Estimates for ideal, clean interfaces

{"formula": "cubic Ra (100) on a tetragonal Hf3Ge (110) substrate", "xc": "estimated r²SCAN+rVV10", "W_sep [J m-2]": 1.44}